Learned estimates of DFT results for real and hypothetical materials (not calculations):

We ran ML-r²SCAN on the (10-1) surface of Ba3CaGeP2N2 in C2/c and found that its surface energy is 0.55 J/m2. When the (101) surface of monoclinic Sr3Pd2Bi4 in No. 12 is calculated with ML-r²SCAN, the surface energy is 0.49 J/m2. We ran ML-r2SCAN+rVV10 on the (010) surface of C4H8ClF2NO2 in P21/c and found that its surface energy is 0.17 J/m2. When the (001) surface of orthorhombic Ta2O2(SO4)3 in No. 33 is calculated with ML-r2SCAN+rVV10, the surface energy is 0.55 J/m2.